| Formula | Symmetry | Theory | Bulk modulus [GPa] |
|---|---|---|---|
| monoclinic Ba7SrAg8P8 | C2/m | ML-DFT-r2SCAN | 53 |
| Mg4NiAgSn4Rh2 | P3m1 | ML-r2SCAN+rVV10 | 91 |
| orthorhombic CsErZnO3 | Cmcm | ML-DFT-r2SCAN | 65 |
| tetragonal Sc2Ni2Si | P4/mbm | ML-DFT-r2SCAN | 124 |
| Dy3Mn2TcPt2O12 | P-1 | ML-r2SCAN+U | 185 |
| monoclinic CaSbAsPdO8 | C2/c | ML-DFT-r2SCAN | 117 |
| Cu3Mg(OH)6Cl2 | R-3m | ML-r2SCAN+U | 58 |
| orthorhombic Rb2Ti3Te2SO8 | Cmcm | ML-r2SCAN+rVV10 | 44.6 |